We used a machine-learned model to estimate what the named method would give for every value below; these are not calculations or measurements. Some random noise has been added.

For B-ended ZrB2(0001) (aluminium diboride structure) coated with Pb(111), with 2.6e14 atoms/cm² of B at the boundary (remark: this method has passed no lab check, and failed one on pairs that react), the interfacial work of separation at the estimated r2SCAN+rVV10 level of theory is 1.5 J/m2.
As for Pt(111) in contact with Pt-ended delafossite-type PtCoO2(0001) across an interface containing 12.5 atoms/nm² of S (remark: not checked against measurements), the work of separation (relaxed, with the impurity staying on whichever surface gives the lower energy) with estimated r2SCAN comes out at about 1.0 J/m2.
When the nearest-neighbour pair of Ta at an interstitial site and one Be atom in place of a host In atom in bixbyite In2O3 (remark: all defects neutral) is treated with estimated HSE06, the defect-pair binding energy is 4.5 eV.
The estimated r2SCAN+rVV10 value of the work of separation after relaxation for Sn(100) on Al-ended V2AlC(0001) (211 MAX structure) with O at 1/4 monolayer coverage between them (remark: this method has passed no lab check, and failed one on pairs that react) is 1.15 J/m2.
